Estimates from a network trained on simulations for known or invented materials (not calculations)

When the (10-1) surface of Ti4NSe5 in C2/m is calculated with ML-r2SCAN, the ΔE_CO* (r2SCAN) is -0.76 eV. When BeAgF7 in P3 is calculated with ML-r2SCAN+rVV10, the incompressibility is 18.9 GPa. We ran ML-HSE06 with spin-orbit coupling where it matters, over all directions on ScGaN2 in Pna21 and found that its CBM effective mass is 0.94 m0. When ErPt2 on InGaAs2(110) is calculated with ML-r2SCAN, the interfacial energy σ is 0.44 J/m². When Dy2MnPdO6 in P2_1/c is calculated with ML-r2SCAN, the incompressibility is 185 GPa. When Mg4In6Sn8Te3S20 in R3 (temperature: 300) is calculated with ML-r2SCAN+rVV10, the κL (avg., isotopically pure, 300 K, r2SCAN-BTE) is 1.16 W m-1 K-1. We ran ML-HSE06+D3 on Ag2ZnGeSe3S in Cm and found that its predicted energy gap is 1.10 eV. We ran ML-r2SCAN on Sc2BeBSe in P-6m2 and found that its E_form is -0.93 eV/atom.